# Neural-network predictions for materials that may not exist

With ML-r2SCAN, we obtain for CaMg3In4 (space group P4/mmm) a real part of the dielectric constant at a wavelength of 633 nm of -22.
Calculations on Ba<sub>8</sub>SrLaTl<sub>8</sub>Hg<sub>8</sub> (space group #157) with ML-r2SCAN yield a real part of the dielectric constant at a wavelength of 633 nm of -7.